crystal & space group & method & valence-band spin splitting [meV] \\
\hline
K₂CaPd₂O₆ (potassium calcium palladium oxide) & C2/m, No. 12 & ML-r2SCAN with spin–orbit coupling & 0.00 \\
ScSbO3 & R3m & ML-r2SCAN with spin–orbit coupling & 6.17 \\
C₆H₉N₁₅O₄ & P1̄, No. 2 & ML-r2SCAN with spin–orbit coupling & 0.00 \\
CaIn₄S₇ (calcium indium sulfide) & Pmn2₁, No. 31 & ML-r2SCAN with spin–orbit coupling & 0.16 \\
KCdAuS₂ (potassium cadmium gold sulfide) & P2/c, No. 13 & ML-r2SCAN with spin–orbit coupling & 0.00 \\
NaSnAs (sodium tin arsenide) & P6₃mc, No. 186 & ML-r2SCAN with spin–orbit coupling & 49.65 \\
Mn₂₀H₂₄As₂I₂O₄S₄ & P1̄, No. 2 & ML-r2SCAN with spin–orbit coupling & 0.00 \\
potassium lithium sulfate & P31c, No. 159 & ML-r2SCAN with spin–orbit coupling & 0.00 \\
La2AgAlTe5 & Cmc21 & ML-r2SCAN with spin–orbit coupling & 4.43 \\
TiTa₄Ge₇O₂₈ & Pmn2₁, No. 31 & ML-r2SCAN with spin–orbit coupling & 0.00 \\
Sn₂SiO₆ & P4₂22, No. 93 & ML-r2SCAN with spin–orbit coupling & 0.03 \\
K₆SeSF₂ & P1, No. 1 & ML-r2SCAN with spin–orbit coupling & 0.03 \\